Neural-network predictions for possibly hypothetical materials.

| compound | symmetry | case | functional | remark | result |
|---|---|---|---|---|---|
| Sm2BeN | No. 194 | - | ML-r2SCAN meta-GGA | - | room-temperature resistivity 87 μΩ-cm |
| BaY2S4 | No. 62 | - | ML-r2SCAN meta-GGA | - | modulus of elasticity in shear 34.6 GPa |
| Mn2AuAl3 | No. 123 | - | ML-r2SCAN meta-GGA | - | modulus of elasticity in shear 62 GPa |
| Ca4ZnAl3 | No. 25 | - | ML-r2SCAN meta-GGA | - | room-temperature resistivity 37.7 μΩ-cm |
| β-AlGaO3/β-Ga2O3, (010) orientation, at the in-plane lattice constant of β-AlIn0.5Ga0.5O3 | - | - | an ML model of a dielectric-dependent hybrid+SOC | this method failed a lab check | VBO (first layer relative to the second layer) -0.02 eV |
| amorphous Hf74Zr15Ba11 oxide | - | - | ML-r2SCAN meta-GGA | a learned potential made the glass | static relative permittivity εr 18.5 |
| AgRhTe4 | P63/mcm | (10-11) surface | an ML model of the study of adsorption in HSE06+D4 (starting from r²SCAN+rVV10's structures) | - | energy change on sulfur adsorption using the HSE06 hybrid functional with Grimme's D4 dispersion 0.04 eV |
| CsKTe | P4/nmm | I on Te's site | ML-HSE06 hybrid DFT | further charges may be stable | (+/0) defect level above the top of the valence band 2.87 eV |
| Mg5CN2 | P63mc | - | ML-HSE06 hybrid DFT | - | heat of formation -0.32 eV/atom |
| GaSiO3 | P21 | - | ML-r2SCAN meta-GGA | - | static dielectric constant κ 6.55 |
| Ge3ZrO8 | No. 154 | - | ML-r2SCAN meta-GGA | - | B0 32.4 GPa |
| non-crystalline Y–Ge–Te–S (17 at.% Y, 24 at.% Ge, 48 at.% Te and 11 at.% S) | - | - | ML-r²SCAN with HSE06's shift | a learned potential made the glass; this method failed a lab check | estimated Tauc-plot optical bandgap 0.91 eV |